Properties predicted by machine learning for known or invented materials:

a-Hf0.59Ti0.2Ba0.11Al0.1Ox by ML-r2SCAN+rVV10 (remark: a learned potential made the glass) => density 7.33 g/cm³